At the ML model of a dielectric-dependent hybrid + SOC level, the interface of NaNb0.75Ta0.25O3 with LaAlO3 on a (001) NdGaO3 substrate (remark: this method failed a lab check) shows a barrier height for electrons going from NaTa0.25Nb0.75O3 to LaAlO3 of 2.0 eV.
At the ML model of a dielectric-dependent hybrid + SOC level, AgTaO3/Ca0.5Pb0.5SnO3 on SrTiO3(001) (remark: this method failed a lab check) shows a barrier height for electrons going from AgTaO3 to Ca0.5Pb0.5SnO3 of 0.5 eV.
According to an ML model of a dielectric-dependent hybrid + SOC, the interface of Pb0.5Ca0.5ZrO3 with NaNbO3 on a (001) BaTiO3 substrate (remark: this method failed a lab check) has a barrier height for electrons going from Ca0.5Pb0.5ZrO3 to NaNbO3 of -2.1 eV.
According to an ML model of a dielectric-dependent hybrid + SOC, β-Al0.75Ga1.25O3/β-Al1.5Ga0.5O3 on β-In0.5Ga1.5O3(010) (remark: this method failed a lab check) has a barrier height for electrons going from β-Al0.75Ga1.25O3 to β-Al1.5Ga0.5O3 of 0.6 eV.